| Formula | Symmetry | Case | Theory | Remark | Result |
|---|---|---|---|---|---|
| glassy aluminum silicon calcium oxide (Al₀.₇₁Si₀.₁₉Ca₀.₁O₁.₅₄₅) | - | - | ML-r2SCAN meta-GGA | a learned potential made the glass | εs 7.9 |
| Sr₂PtWN | P2₁/m | - | ML-HSE06 hybrid DFT | - | predicted Eg 0.00 eV |
| Rh(111)/Pd₂Si(0001) (Fe2P type) | - | - | ML-r²SCAN+rVV10 | this method failed a lab check | interface separation energy 3.73 J m-2 |
| In₂Ga₂PAs₃ | I4₁22 | - | ML-r²SCAN+rVV10 | - | heat of formation -0.30 eV atom⁻¹ |
| In₀.₂₅Ga₀.₇₅As₀.₆₈₇₅P₀.₃₁₂₅/In₀.₃₁₂₅Al₀.₆₈₇₅As₀.₀₆₂₅P₀.₉₃₇₅ heterostructure, (001) orientation, at the in-plane lattice constant of ZnS | - | - | ML-HSE06 with spin–orbit coupling | this method failed a lab check | conduction band lineup (In₀.₃₁₂₅Al₀.₆₈₇₅As₀.₀₆₂₅P₀.₉₃₇₅ measured from In₀.₂₅Ga₀.₇₅As₀.₆₈₇₅P₀.₃₁₂₅) -0.26 eV |
| Ba₆Rh₂PtPd | Amm2 | - | ML-r2SCAN meta-GGA | - | ωp 1.90 eV |
| Mg₈Cu₆Si₅Rh₂ | C2/c | - | ML-r2SCAN meta-GGA | - | shear modulus 54 GPa |
| ZnP₂ | Pna2₁ | (100) slab | ML-r2SCAN meta-GGA | - | γ_surf 0.59 J m-2 |
| Ge₀.₉₀₆₂₅Sn₀.₀₉₃₇₅/Zn₀.₈₁₂₅Cd₀.₁₈₇₅Se heterostructure, (001) orientation, at the in-plane lattice constant of InP | - | - | ML-HSE06 with spin–orbit coupling | this method failed a lab check | valence band lineup (Ge₀.₉₀₆₂₅Sn₀.₀₉₃₇₅ measured from Zn₀.₈₁₂₅Cd₀.₁₈₇₅Se) 1.44 eV |
| K2SnO2 | P-1 | Br on O's site | an ML model of the study of a defect (r²SCAN, against HSE06's band edges, with one trapped carrier's self-interaction removed) | further charges may be stable | mid-gap defect formation energy in the most favourable chemical-potential limit 1.99 eV |
| glassy B₀.₆₅₂C₀.₁₈₅N₀.₁₆₃:H (8 at.% H, density 2.266 g/cm³) | - | - | ML-r²SCAN+rVV10 | a learned potential made the glass | Young's modulus 265 GPa |
| Ge₅Pt₂ | R-3m | (0001) slab | ML-RPBE | - | RPBE ΔE_ads(*H) 0.13 eV |
| Pt with I in solid solution (700 K) | - | - | ML-r2SCAN meta-GGA | - | grain-boundary segregation free energy ΔG_seg -1.00 eV |
| glassy Sb-Ge-Se (23 at.% Ge and 23 at.% Se, balance Sb) | - | - | ML-r²SCAN with HSE06's shift | a learned potential made the glass; this method failed a lab check | predicted Eg (Tauc) 0.27 eV |
| Ba₂UO₅ | C2/c | - | ML-r²SCANh | - | high-frequency dielectric constant 3.75 |
| diamond(111) with an IrGe overlayer | - | - | ML-r²SCAN with HSE06 band edges | this method failed a lab check | n-type Schottky barrier 4.55 eV |
| InAlAs₂(001) with an AuSn overlayer | - | - | ML-r2SCAN meta-GGA | - | interface energy 0.62 J m-2 |
| melt-quenched amorphous Nb-Si (15 at.% Si, balance Nb) | - | - | ML-r²SCAN+rVV10 | a learned potential made the glass | mass per unit volume 7.75 g/cc |
| SnTe₂O₆ | I4₁md | - | ML-HSE06 hybrid DFT | - | high-frequency dielectric constant 3.68 |
| P3121 Te(10-10) on Fm-3m BaF2(110) | - | - | ML-r²SCAN+rVV10 with HSE06 band edges | - | valence band lineup (Te measured from BaF₂) 4.16 eV |
| interface between a-BaO and GaN | - | - | ML-r²SCAN with hybrid band edges | a learned potential made the glass; this method failed a lab check | conduction band lineup (BaO measured from GaN) 0.70 eV |
| GaSb/GaAs heterostructure, (001) orientation, at the in-plane lattice constant of InAs | - | - | ML-HSE06 with spin–orbit coupling | this method failed a lab check | valence band lineup (GaSb measured from GaAs) 0.27 eV |
| PuNpSe₃ | Pnma | (101) slab | ML-r2SCAN meta-GGA | - | r²SCAN adsorption energy of F -1.86 eV |
| La₃Gd₂As₃Pd₆F₄₂ | P1 | - | ML-r2SCAN meta-GGA | - | effective mass of electrons 13.2 m0 |
| TiTaPd₂ | P4/mmm | (100) slab | ML-r2SCAN meta-GGA | - | E_vac − EF 4.22 eV |
| Cu(111) on Si2N2O(110) (sinoite structure) | - | - | ML-r²SCAN+rVV10 | this method failed a lab check | interface separation energy 1.63 J m-2 |
| MoRh₄Nb₃ | R-3m | - | ML-r2SCAN meta-GGA | - | predicted Eg 0.00 eV |
| C₅H₅O₂N₃ | P2₁/m | nitrogen vacancy, at the defect's most favorable μ limit | ML-r²SCAN with HSE06 band edges | further charges may be stable | formation energy with the Fermi level at midgap 1.85 eV |
| SrCaGa₄Rh₂ | Cmcm | - | ML-r2SCAN meta-GGA | - | bulk modulus 71 GPa |
| CaZrO₃/La₀.₅Y₀.₅LuO₃ heterostructure, (001) orientation, at the in-plane lattice constant of SrTiO₃ | - | - | an ML model of a dielectric-dependent hybrid with spin–orbit coupling | this method failed a lab check | valence band lineup (CaZrO₃ measured from La₀.₅Y₀.₅LuO₃) -1.04 eV |
| SrCeAsP | R3m | - | ML-r²SCAN and r²SCAN+rVV10 | - | static εr 26.2 |
| In0.875Al0.125As0.875P0.125/In0.8125Ga0.1875P on InAs(001) | - | - | ML-HSE06 with spin–orbit coupling | this method failed a lab check | valence band lineup (In₀.₈₇₅Al₀.₁₂₅As₀.₈₇₅P₀.₁₂₅ measured from In₀.₈₁₂₅Ga₀.₁₈₇₅P) 0.09 eV |